GaLaO3 (No. 140) / ML-r²SCAN, quasi-harmonic to first order / αV/3 at 300 K (r2SCAN): 9.9 ppm/K
B6Fe20Mn3 (No. 225) / ML-DFT-r2SCAN / mean linear CTE at 300 K: 11.5 ppm/K